Surrogate-model predictions

When the sodium–chromium complex (Na_Hf–Crᵢ) in m-HfO₂ is calculated with estimated HSE06 hybrid DFT (remark: shallow levels aren't counted), the triple acceptor level (2-/3-) below E_c is 1.02 eV.